Wherever a method is named below, the value is a machine-learned estimate of what it would give, not a calculation or measurement. Some random noise has been added.

In the ML-r2SCAN description of Rh(111) bonded to LiF(001) (rock salt structure) with 10.4 atoms/nm² of B in between (remark: not checked against measurements), the relaxed work of separation (impurity left on the energetically preferred surface) is about 0.08 J/m².
For the relaxed work of separation of the Pt(111)/Pt-ended delafossite-type PtCoO2(0001) interface after the addition of an amount of S equivalent to 0.86 ML (remark: this method has passed no lab check, and failed one on pairs that react), ML-r2SCAN+rVV10 yields about 1.39 J/m2.
Within ML-r2SCAN, the separation energy per unit area (after relaxation, impurity kept on the side that minimizes the energy) for Ce(001) on C40-type TaSi2(10-11) with a sheet density of 1.4e15 Mn atoms per cm² between them (remark: not checked against measurements) comes to about 3.1 J/m2.
The short answer is that the ML-r2SCAN relaxed separation work for the Mg(0001)/NbC(001) (rock salt structure) interface with F impurities at 2.7e14 cm⁻² (remark: not checked against measurements) is 1.3 J/m2.
ML-r2SCAN | Rh(001) deposited over O at a coverage of 3/4 ML on tetragonal zirconia-type HfO2(001) (remark: not checked against measurements) | work of separation after relaxation | about 0.5 J/m2
For the CuAu(101)/rock salt-type NaF(001) boundary decorated with a sheet density of 7.2e14 C atoms per cm² (remark: this method failed a lab check: a work of adhesion's change between two substrates), we find the ML-r2SCAN+rVV10 relaxed work of adhesion to be 0.3 J/m².
Estimated relaxed separation work for Ta(110)/baddeleyite-type HfO2(-111) with 9.2e14 atoms/cm² of Cl between film and substrate (remark: not checked against measurements) (ML-r2SCAN): about 0.3 J/m2.
The ML-r2SCAN film-substrate work of separation (including relaxation, with the impurity remaining on the surface where it is more stable) for CoAl(110) on TaN(11-20) (ε-TaN structure) with B at a dose of 5.1e14 cm^-2 where the two meet (remark: not checked against measurements) is about 2.0 J/m2.
For reference, the ML-r2SCAN+rVV10 work of separation (relaxed separated slabs minus the joined interface, per unit area, with the impurity on its preferred side) for the Nb(110)/Ti-ended Ti2AlN(0001) (211 MAX structure) boundary decorated with B at an areal density of 6.5 nm^-2 (remark: this method has passed no lab check, and failed one on pairs that react) is 5.7 J/m².
The entry for the Pt(001)/HfSiO4(100) (zircon structure) stack with a sheet density of 2.6e14 O atoms per cm² between the layers (remark: this method failed a lab check: a work of adhesion's change between two substrates) records the ML-r2SCAN+rVV10 film-substrate work of separation (including relaxation, with the impurity remaining on the surface where it is more stable) as 1.4 J/m2.
